| formula | space group | system | functional | remark | formation energy (EF = Eg/2) [eV] |
|---|---|---|---|---|---|
| LiCd2InSe4 | I-42m | In on Cd's site, in the growth that favours it most | ML-r²SCAN+rVV10 with HSE06 band edges | further charges may be stable | -0.43 |